Properties predicted by machine learning for possibly hypothetical materials:

We ran ML-r2SCAN with HSE06 band edges on a Mg_Y center in monoclinic double perovskite NbYSr₂O₆ (at the chemical potential limit most favorable to the defect) (remark: further charges may be stable) and found that its defect formation energy of the -1 charge state for E_F at the valence band edge is 2.40 eV. We ran ML-r2SCAN+rVV10 with HSE06 band edges on a Ga_Al center in AlMg₂AgTe₄ in I-42m (at the chemical potential limit most favorable to the defect) (remark: further charges may be stable) and found that its defect formation energy of the -1 charge state for E_F at the valence band edge is 2.86 eV.